Machine-learning estimates, not calculations

With estimated r2SCAN+rVV10, we obtain for monoclinic ZrTe3(10-1) on a tetragonal Gd2BiO2(001) substrate a work of separation per unit area of 2.36 J/m².
Calculations on R-3m Bi2Te2S(0001) on Pnma CuSbS2(100) with estimated r2SCAN+rVV10 yield a work of separation per unit area of 0.28 J/m².
Calculations on orthorhombic BaCu4S3(011) on an orthorhombic SnS(100) substrate with estimated r2SCAN+rVV10 yield a work of separation per unit area of 0.51 J/m².
With estimated r2SCAN+rVV10, we obtain for orthorhombic Ru5Si3(010) on a cubic LaCd(100) substrate a work of separation per unit area of 3.91 J/m².
Calculations on tetragonal ZnSnSb2(100) on a cubic PbSe(100) substrate with estimated r2SCAN+rVV10 yield a work of separation per unit area of 0.32 J/m².
With estimated r2SCAN+rVV10, we obtain for Fm-3m BaO(100) on I41/amd BaCu2O2(001) a work of separation per unit area of 1.62 J/m².
With estimated r2SCAN+rVV10, we obtain for Sc(0001) on Pt-ended PtCoO2(0001) (delafossite structure) (remark: this method has passed no lab check, and failed one on pairs that react) an interface separation energy of 7.01 J/m².
With estimated r2SCAN+rVV10, we obtain for orthorhombic SrHfO3(010) on an orthorhombic CuSbS2(001) substrate a work of separation per unit area of 0.75 J/m².
Calculations on orthorhombic Nb3B4(001) on a cubic MgAg(100) substrate with estimated r2SCAN+rVV10 yield a work of separation per unit area of 3.49 J/m².
Calculations on tetragonal CuAu(110) on an orthorhombic CuSe2(001) substrate with estimated r2SCAN+rVV10 yield a work of separation per unit area of 1.5 J/m².
Calculations on a Rh(111) coating on TaN-terminated TaN(11−21) (ε-TaN structure) with estimated r2SCAN+rVV10 (remark: this method has passed no lab check, and failed one on pairs that react) yield an interface separation energy of 4.08 J/m².
Calculations on P-3m1 Co2AlSi2(0001) on Cmcm ScGe(001) with estimated r2SCAN+rVV10 yield a work of separation per unit area of 2.43 J/m².
Calculations on cubic Be2C(111) on a hexagonal GaN(10-10) substrate with estimated r2SCAN+rVV10 yield a work of separation per unit area of 2.64 J/m².
With estimated r2SCAN+rVV10, we obtain for tetragonal In(101) on a cubic ScAl3(100) substrate a work of separation per unit area of 1.63 J/m².
With estimated r2SCAN+rVV10, we obtain for hexagonal NbAu2(10-10) on a trigonal Ni2In3(01-11) substrate a work of separation per unit area of 3.15 J/m².
Calculations on orthorhombic RuB2(100) on a tetragonal Ta2Ni(101) substrate with estimated r2SCAN+rVV10 yield a work of separation per unit area of 4.9 J/m².
Calculations on Fm-3m TbTe(100) on F-43m BAs(100) with estimated r2SCAN+rVV10 (remark: this method failed a lab check: work of separation) yield a work of separation per unit area of 1.28 J/m².
With estimated r2SCAN+rVV10, we obtain for cubic TmTl(100) on a rhombohedral ZnSnF6(11-20) substrate (remark: this method failed a lab check: work of separation) a work of separation per unit area of 4.37 J/m².
With estimated r2SCAN+rVV10, we obtain for P63mc GaN(11-20) on Fm-3m RbBr(100) a work of separation per unit area of 0.35 J/m².
Calculations on hexagonal Sr(0001) on a rhombohedral Ca2AsI(0001) substrate with estimated r2SCAN+rVV10 (remark: this method failed a lab check: work of separation) yield a work of separation per unit area of 0.41 J/m².
Calculations on Rh(111) on SnO2-ended BaSnO3(001) (cubic perovskite structure) with estimated r2SCAN+rVV10 (remark: this method failed a lab check: a work of adhesion's change between two substrates) yield an interface separation energy of 1.98 J/m².
Calculations on AgMg(110) on PdCoO2(01−12) (delafossite structure) with estimated r2SCAN+rVV10 (remark: this method has passed no lab check, and failed one on pairs that react) yield an interface separation energy of 2.05 J/m².
Calculations on cubic HfC(100) on a tetragonal Ir3Si(101) substrate with estimated r2SCAN+rVV10 yield a work of separation per unit area of 3.37 J/m².
Calculations on cubic Al(110) on an orthorhombic HfSi2(021) substrate with estimated r2SCAN+rVV10 yield a work of separation per unit area of 2.04 J/m².